Predictions of a model fitted to DFT for known or invented materials.

## SrRhZn2Sc (Imm2, orthorhombic)
ML-r²SCAN results
plasma frequency: 4.0 eV

## Mg2Sc2MnSnRh6 (I4/mmm, tetragonal)
ML-r²SCAN results
plasma frequency: 3.5 eV

## Fe3CoAs4 (Pm, monoclinic)
ML-r²SCAN results
plasma frequency: 1.8 eV

## Au12In3Sn (Pmm2)
ML-r²SCAN results
plasma frequency: 6.5 eV

## Mg3Al2Ga2Ir3 (R3, rhombohedral)
ML-r²SCAN, from the Fermi surface results
mean plasma frequency: 3.6 eV

## La4Al (I4/mmm)
ML-r²SCAN results
plasma frequency: 3.3 eV

## YCuZnSi2 (I-4m2, tetragonal)
ML-r²SCAN results
plasma frequency: 3.9 eV

## YAu4Sn3 (Pm)
ML-r²SCAN results
plasma frequency: 4.4 eV

## Mg8CuGe2 (C2/m)
ML-r²SCAN results
plasma frequency: 4.2 eV

## Sr2ZrMn5In2Ni2 (I4/mmm)
ML-r²SCAN results
plasma frequency: 2.1 eV

## RhPdGe2 (Pmc21)
ML-r²SCAN results
plasma frequency: 3.7 eV

## ZrTiNb (C2/m)
ML-r²SCAN results
plasma frequency: 3.4 eV

## NbPt9Cu2 (P4/mmm)
ML-r²SCAN results
plasma frequency: 4.2 eV

## HfCoCu (I4mm, tetragonal)
ML-r²SCAN results
plasma frequency: 3.5 eV

## CrCu4Al5 (P4/mmm, tetragonal)
ML-r²SCAN results
plasma frequency: 4.8 eV

## Y3Sc4ZnGa5Ir6 (Imma, orthorhombic)
ML-r²SCAN results
plasma frequency: 2.7 eV

## Sr3Ir4Ge4 (Immm, orthorhombic)
ML-r²SCAN results
plasma frequency: 3.1 eV

## Y3AuC (Pnma, orthorhombic)
ML-r²SCAN results
plasma frequency: 1.9 eV

## PrZrN2 (I4_1/amd, tetragonal)
ML-r²SCAN results
plasma energy in r2SCAN: 5.6 eV

## Na4Sn (R-3m, rhombohedral)
ML-r²SCAN results
plasma frequency: 1.5 eV

## In2Ta2O5 (Pm, monoclinic)
ML-r²SCAN results
plasma frequency: 3.6 eV

## CaIr2Zn3 (Cmcm, orthorhombic)
ML-r²SCAN results
plasma frequency: 3.5 eV

## GaTiBa (P4/nmm, tetragonal)
ML-r²SCAN results
plasma frequency: 1.9 eV

## Ba8As5Te (I-4, tetragonal)
ML-r²SCAN+rVV10 results
plasma frequency: 1.2 eV